Crystal; Space group; System; Functional; Remark; Transition level above valence band (0/-1) [eV]
BiI3; R-3; Se(I) defect; ML-r²SCAN+rVV10 with HSE06 band edges; further charges may be stable; 0.92
MgTe; F-43m; Li(Mg) defect; ML-HSE06; further charges may be stable; 0.61
Ag3As2Mg3S8; P1; V(Ag) defect; ML-r²SCAN with HSE06 band edges; further charges may be stable; 0.30
AlCu2InSe4; I-4; Cu(Al) defect; ML-r²SCAN with HSE06 band edges; further charges may be stable; 0.64
OSeTh; P4/nmm; Nb(Th) defect; ML-HSE06; further charges may be stable; 1.19
C7H14INaO6; C222_1; V(O) defect; ML-r²SCAN+rVV10 with HSE06 band edges; further charges may be stable; 4.84
LaZnAsO; P4/nmm; Li on Zn's site; ML-DD-RSH-CAM; further charges may be stable; 0.00
AsCaF7; Pa-3; O(F) defect; ML-HSE06; further charges may be stable; 3.90